Surrogate-model predictions

Task: estimate the ML-predicted DFT-HSE06 result for the Ti(B)–S(N) pair in boron nitride (F-43m, #216) (remark: shallow levels aren't counted).
Answer: transition level above valence band (+2/+1) 2.56 eV

Q: What does surrogate DFT-HSE06 give for the V(Ga)–Lu(Ga) pair in CuAu-I ordered In0.5Ga0.5As (long-range-ordered alloy) (remark: shallow levels aren't counted)?
A: The transition level above valence band (-2/-3) is 0.61 eV.

Task: estimate the ML-estimated DFT-HSE06 result for the Ni(i)–Li(i) pair in hafnium dioxide (Pca21, #29) (remark: shallow levels aren't counted).
Answer: transition level above valence band (+5/+4) 0.79 eV

Q: What does estimated DFT-HSE06 give for the Ti(Si)–Cl(O) pair in sinoite (disilicon dinitride oxide) (remark: shallow levels aren't counted)?
A: The transition level above valence band (+1/0) is 3.27 eV.

Task: estimate the ML-estimated DFT-HSE06 result for As on O's site next to interstitial Cu in ceria (CeO2) (Fm-3m) (remark: shallow levels aren't counted).
Answer: transition level above valence band (+2/+1) 1.8 eV

Q: What does estimated DFT-HSE06 give for the Li(i)–Co(i) pair in cuprite dicopper oxide (remark: shallow levels aren't counted)?
A: The transition level above valence band (+1/0) is 1.29 eV.

Q: What does surrogate DFT-HSE06 give for the Fe(i)–P(Si) pair in beta-trisilicon tetranitride (remark: shallow levels aren't counted)?
A: The transition level above valence band (+1/0) is 3.25 eV.

Task: estimate the estimated DFT-HSE06 result for the Ga(i)–La(Ga) pair in β-gallia (C2/m, #12) (remark: shallow levels aren't counted).
Answer: transition level above valence band (+3/+1) 3.62 eV

Task: estimate the surrogate DFT-HSE06 result for the N(F)–Li(Ca) pair in calcium difluoride (Fm-3m, #225) (remark: shallow levels aren't counted).
Answer: transition level above valence band (+3/+2) 0.72 eV

Task: estimate the ML-estimated DFT-HSE06 result for the N(O)–Ca(Ti) pair in rutile (titania) (remark: shallow levels aren't counted).
Answer: transition level above valence band (+2/-3) 1.75 eV

Task: estimate the ML-predicted DFT-HSE06 result for the V(Ga)–P(Ga) pair in gallium(III) nitride (remark: shallow levels aren't counted).
Answer: transition level above valence band (+1/0) 1.16 eV

Task: estimate the estimated DFT-HSE06 result for the V(P)–Ca(In) pair in indium(III) phosphide (remark: shallow levels aren't counted).
Answer: transition level above valence band (+2/0) 0.46 eV

Q: What does ML-DFT-HSE06 give for Y on Zn's site next to interstitial Zn in wurtzite ZnO (P63mc) (remark: shallow levels aren't counted)?
A: The transition level above valence band (+3/+2) is 2.2 eV.

Task: estimate the ML-DFT-HSE06 result for Ca on In's site next to Hf on In's site in bixbyite In2O3 (Ia-3) (remark: shallow levels aren't counted).
Answer: transition level above valence band (+1/0) 0.32 eV

Task: estimate the ML-predicted DFT-HSE06 result for the Se(O)–P(La) pair in A-type lanthanum(III) oxide (remark: shallow levels aren't counted).
Answer: transition level above valence band (+8/+6) 0.46 eV

Q: What does ML-DFT-HSE06 give for the I(O)–C(Al) pair in α-aluminium oxide (R-3c, #167) (remark: shallow levels aren't counted)?
A: The transition level above valence band (-2/-4) is 6.75 eV.

Task: estimate the ML-estimated DFT-HSE06 result for Ge on O's site next to interstitial Fe in alpha-quartz GeO2 (P3121) (remark: shallow levels aren't counted).
Answer: transition level above valence band (-1/-2) 5.27 eV

Q: What does surrogate DFT-HSE06 give for the Mg(Al)–Lu(Al) pair in aluminium nitride (remark: shallow levels aren't counted)?
A: The transition level above valence band (+1/0) is 0.09 eV.

Task: estimate the ML-predicted DFT-HSE06 result for Ru on Ge's site next to Sn on Ge's site in diamond-cubic Ge (Fd-3m) (remark: shallow levels aren't counted).
Answer: transition level above valence band (+2/+1) 0.29 eV

Task: estimate the ML-predicted DFT-HSE06 result for the Cu(i)–Nb(Zr) pair in monoclinic zirconium oxide (P21/c, #14) (remark: shallow levels aren't counted).
Answer: transition level above valence band (0/-2) 4.87 eV

Task: estimate the estimated DFT-HSE06 result for the H(i)–W(C) pair in 4H-carborundum (remark: shallow levels aren't counted).
Answer: transition level above valence band (+3/+1) 0.53 eV

Q: What does surrogate DFT-HSE06 give for the In(Al)–Ag(La) pair in rhombohedral lanthanum aluminum oxide (remark: shallow levels aren't counted)?
A: The transition level above valence band (-1/-2) is 1.15 eV.

Q: What does ML-DFT-HSE06 give for the V(Ga)–Nb(Ga) pair in gallium(III) arsenide (remark: shallow levels aren't counted)?
A: The transition level above valence band (+1/0) is 0.13 eV.

Q: What does ML-estimated DFT-HSE06 give for the Si(Sc)–Ge(Sc) pair in cubic scandium(III) oxide (remark: shallow levels aren't counted)?
A: The transition level above valence band (+2/0) is 3.78 eV.